Within ML-r²SCAN with hybrid band edges, amorphous TbTaO4 on GaSb (remark: a learned potential made the glass; this method failed a lab check; 4f levels left out) is found to have an electron barrier of 1.89 eV.
Within ML-r²SCAN+rVV10, KNa2BiI6 [C2, no. 5] is found to have a hole mass of 3.5 m_e.
Within ML-r²SCAN+U, a (100) slab of MnSiO4 [Cmmm, no. 65] (from the bulk band edges) is found to have an ionization potential of 8.15 eV.
A neutral O vacancy in Na6BiTaO8 [P2] (O-rich) was studied in ML-HSE06, where its formation energy equals 1.93 eV.